{"formula": "amorphous C61H39 at 2.680 g/cm³", "xc": "ML-r2SCAN+rVV10", "remark": "a learned potential made the glass", "formation energy [eV per atom]": 0.3}
{"formula": "trigonal MgGeWO6", "sg": "No. 163", "xc": "ML-r2SCAN", "effective mass of holes [m_e]": 3}